Estimated by a model fitted to DFT

| Compound | Symmetry | Case | Theory | Result |
|---|---|---|---|---|
| 3C-SiC | - | Zn on Si's site next to a vacancy of Si | ML-HSE06 | binding energy for E_F pinned at mid-gap 0.45 eV |
| monoclinic ZrO2 | - | nearest-neighbor pair of Ta on the Zr site and Sn at a Zr site | ML-estimated HSE06 | fixed-charge binding energy (q = +1) 0.09 eV |
| α-quartz GeO2 | P3121 | Al on Ge's site next to In on Ge's site | estimated HSE06 | stabilization energy of the pair in Al_Ge(0) + In_Ge(0) → Al_Ge–In_Ge(0) 0.77 eV |
| alpha-Al2O3 | R-3c | Be occupying one Al site adjacent to the O vacancy | ML-HSE06 | energy lowering upon pairing, Be_Al(-1) + v_O(+2) → Be_Al–v_O(+1) 2.01 eV |
| wurtzite ZnO | - | Y at a site normally held by Zn as a nearest neighbour of Li at a site normally held by Zn | estimated HSE06 | pair binding energy for a Fermi level at the valence band's top 0.48 eV |
| bixbyite In2O3 | - | Hf-on-In substitution with the V_O defect as its nearest neighbour | surrogate HSE06 | binding energy of the +3 complex -0.94 eV |
| β-Ga2O3 | - | complex of Be occupying one Ga site and C on the Ga sublattice at nearest-neighbour separation | ML-HSE06 | complex binding energy for total charge +1 0.66 eV |
| InGaZnO4 | P2/m | 1NN complex of a single Lu atom replacing In with substitutional W on the In site, an ordered alloy | estimated HSE06 | complex binding energy, Lu_In(0) + W_In(+3) → Lu_In–W_In(+3) 0.18 eV |